Rough figures, taken from calculations and perturbed at random.

The binding energy (positive if they attract) (La_Zr(0) + La_Zr(0) → La_Zr–La_Zr(0)) that approximate PBE0 assigns to the (La_Zr + La_Zr) complex in zircon (ZrSiO4) is about -0.17 eV.
Result for the (As_N + Li_Ga) complex in wurtzite gallium nitride (remark: As_N–Li_Ga can rearrange into a lower defect), approximate r2SCAN level, binding energy (positive if they attract) (As_N(0) + Li_Ga(0) → As_N–Li_Ga(0)): about 2.1 eV.
Modelling the (Nb_Ti + Y_Ti) complex in anatase (titanium dioxide) with approximate r2SCAN, one finds that the binding energy (positive if they attract) (Nb_Ti(+1) + Y_Ti(-1) → Nb_Ti–Y_Ti(0)) is about 0.34 eV.
The approximate PBE0 functional places the binding energy (positive if they attract) (Ga_Zn(+1) + N_O(0) → Ga_Zn–N_O(+1)) for Ga on Zn's site next to N on O's site in wurtzite ZnO (P63mc) at 0.33 eV.
At the approximate PBE0 level, the binding energy (positive if they attract) (F_O(-1) + Si_Hf(-2) → F_O–Si_Hf(-3)) for the (F_O + Si_Hf) complex in hafnium oxide (HfO2) (Pca2_1) (remark: some electrons of F_O–Si_Hf(-3) may be the host's own) is 0.7 eV.
Note that the approximate r2SCAN binding energy (positive if they attract) (P_S(-1) + v_Mo(0) → P_S–v_Mo(-1)) for the (P_S + V_Mo) complex in 2H-molybdenum disulfide (P6_3/mmc) (remark: P_S–v_Mo(-1) can rearrange into a lower defect; P_S–v_Mo can rearrange into a lower defect) is 1.02 eV.
The binding energy (positive if they attract) (C_O(+1) + Y_Zr(-1) → C_O–Y_Zr(0)) obtained with approximate HSE06 for the (C_O + Y_Zr) complex in baddeleyite (zirconia) is 0.4 eV.
Approximate HSE06 binding energy (positive if they attract) (F_C(0) + Si_C(0) → F_C–Si_C(0)) for the (F_C + Si_C) complex in 4H-silicon carbide: 1.9 eV.
In the approximate PBE0 description of interstitial O next to interstitial O in monoclinic HfO2 (P21/c) (remark: O_i–O_i(0) is lower with its parts further apart), the binding energy (positive if they attract) (O_i(0) + O_i(0) → O_i–O_i(0)) is -0.05 eV.
The approximate HSE06 data give the binding energy (positive if they attract) (Fermi level at the valence band's top) for the (Ca_Ga + Fe_Ga) complex in wurtzite gallium nitride as about 0.62 eV.
Our approximate HSE06 estimate of the binding energy (positive if they attract) (Fermi level at mid-gap) for the (Al_Zn + N_Te) complex in cubic zinc telluride is about 0.78 eV.
The predicted binding energy (positive if they attract) (B_Be(+1) + v_Be(0) → B_Be–v_Be(+1)) for B on Be's site next to a vacancy of Be in wurtzite BeO (P63mc), using approximate HSE06, is 0.58 eV.
Method: approximate r2SCAN; property: binding energy (positive if they attract) (Sc_Hf(-1) + Ta_Hf(-1) → Sc_Hf–Ta_Hf(-2)); structure: Sc on Hf's site next to Ta on Hf's site in monoclinic HfO2 (P21/c); value: -0.30 eV.
Approximate HSE06 | the (Se_S + Ti_Mo) complex in molybdenite (molybdenum disulfide) (P6_3/mmc) | binding energy (positive if they attract) (Se_S(0) + Ti_Mo(-2) → Se_S–Ti_Mo(-2)) | about -0.1 eV
The approximate HSE06 prediction for the binding energy (positive if they attract) (Al_Ge(-1) + P_Ge(+1) → Al_Ge–P_Ge(0)) of the (Al_Ge + P_Ge) complex in diamond-cubic germanium is 0.91 eV.
